compound, symmetry, functional, result
SrCdF4, P4/mmm, ML-r²SCAN, ratio of bulk to shear moduli (K/G) 2.6
Sr6GeO8, Fm-3m, ML-r²SCAN, vibrational contribution to the free energy at 200 K 34 meV atom⁻¹
BaV2B2N, Pmmn, ML-r²SCAN, average volume per atom 14 A^3/atom
rubidium manganate(VI), Pnma, ML-r²SCAN+U and HSE06, sum of IR intensities 2417 km/mol